ML estimates for real and hypothetical materials.

[ML-RPBE] CaGe2(112) surface [No. 96]: E_ads(C) from RPBE = 3.47 eV
[ML-r2SCAN meta-GGA] Cu3BS4(101) surface [No. 121]: meta-GGA (r2SCAN) adsorption energy for *H = -0.59 eV
[ML-RPBE] Co4Ga(001) surface [No. 87]: DFT-RPBE OH adsorption energy = -0.10 eV
[an ML model of the study of adsorption in HSE06+D4 (starting from r2SCAN's structures)] Si2BAs(101) surface [No. 122]: H* adsorption energy ΔE_ads (hybrid DFT, HSE06+D4) = -1.11 eV
[ML-RPBE] In3SbS6(0001) surface [No. 166]: E_ads(O) from RPBE = 2.02 eV
[an ML model of the study of adsorption in HSE06+D4 (starting from r2SCAN's structures)] Ba2ZnAs2(130) surface [No. 36]: S* adsorption energy ΔE_ads (hybrid DFT, HSE06+D4) = -1.29 eV
[an ML model of the study of adsorption in HSE06 (starting from r2SCAN's structures)] Ba2YMg2ScS6(102) surface [No. 62]: S adsorption energy (HSE06) = -2.03 eV
[an ML model of the study of adsorption in HSE06+D4 (starting from r2SCAN's structures)] NaAlSe2(211) surface [No. 122]: H* adsorption energy ΔE_ads (hybrid DFT, HSE06+D4) = 0.66 eV
[ML-RPBE] Sr8Ag2Ge [Cm], (010) surface: DFT-RPBE CO adsorption energy = -1.15 eV
[ML-r2SCAN meta-GGA] MnNiP2(110) surface [No. 26]: meta-GGA (r2SCAN) adsorption energy for *H = -0.21 eV
[an ML model of the study of adsorption in HSE06 (starting from r2SCAN's structures)] Nd2O2(O2) [C2/m], (001) surface: F adsorption energy (HSE06) = 1.27 eV
[ML-RPBE] Fe2Ru3Ga [P-3m1], (01-13) surface: DFT-RPBE CO adsorption energy = -1.91 eV
[ML-RPBE] RhScO2(01-18) surface [No. 166]: E_ads(S) from RPBE = -0.92 eV
[ML-RPBE] Zr2CdN(0001) surface [No. 194]: DFT-RPBE CH3 adsorption energy = -0.33 eV
[ML-RPBE] Sr3CaAl8O16(010) surface [No. 62]: DFT-RPBE OH adsorption energy = 0.20 eV
[ML-RPBE] KBO2(211) surface [No. 227]: E_ads(H) from RPBE = 0.17 eV
[ML-RPBE] CuSi(100) surface [No. 62]: E_ads(H) from RPBE = 0.04 eV
[ML-RPBE] HfTa13C7(11-21) surface [No. 143]: E_ads(H) from RPBE = -1.16 eV
[an ML model of the study of adsorption in HSE06 (starting from r2SCAN's structures)] SnPd3Ge2 [P-3m1], (11-20) surface: H adsorption energy (HSE06) = -0.07 eV
[ML-r2SCAN meta-GGA] Cr(010) surface [No. 63]: meta-GGA (r2SCAN) adsorption energy for *S = -3.06 eV
[ML-r2SCAN meta-GGA] NiZn2Al(211) surface [No. 123]: ΔE_ads(OH) at the r²SCAN level = -1.10 eV
[an ML model of the study of adsorption in HSE06+D4 (starting from r2SCAN's structures)] Ge4Ir2N(100) surface [No. 227]: F* adsorption energy ΔE_ads (hybrid DFT, HSE06+D4) = -0.71 eV
[ML-RPBE] CrV4Se8(100) surface [No. 216]: E_ads(H) from RPBE = 0.33 eV
[ML-r2SCAN meta-GGA] MgIrSi(10-10) surface [No. 180]: ΔE_ads(CO) at the r²SCAN level = -1.91 eV
[ML-RPBE] Mg2HfPd3 [Cmmm], (151) surface: E_ads(O) from RPBE = -1.72 eV
[ML-RPBE] Ca3Pd2(114) surface [No. 139]: E_ads(H) from RPBE = -0.46 eV
[an ML model of the study of adsorption in HSE06+D4 (starting from r2SCAN's structures)] Y2Th4Co2CN3(10-11) surface [No. 164]: H* adsorption energy ΔE_ads (hybrid DFT, HSE06+D4) = -1.12 eV
[ML-r2SCAN meta-GGA] CaHo4N4(001) surface [No. 10]: meta-GGA (r2SCAN) adsorption energy for *O = -3.04 eV
[an ML model of the study of adsorption in HSE06+D4 (starting from r2SCAN's structures)] W3N(0001) surface [No. 187]: C* adsorption energy ΔE_ads (hybrid DFT, HSE06+D4) = 1.44 eV
[an ML model of the study of adsorption in HSE06 (starting from r2SCAN's structures)] Ba8YbCo7Br4(20-21) surface [No. 194]: E_ads of NH3 (HSE06) = -0.60 eV
[an ML model of the study of adsorption in HSE06 (starting from r2SCAN+rVV10's structures)] CdAs2O6(11-20) surface [No. 193]: H adsorption energy (HSE06) = -0.10 eV
[an ML model of the study of adsorption in HSE06+D4 (starting from r2SCAN's structures)] KRbHg3Se2S2 [Imm2], (051) surface: H* adsorption energy ΔE_ads (hybrid DFT, HSE06+D4) = 0.43 eV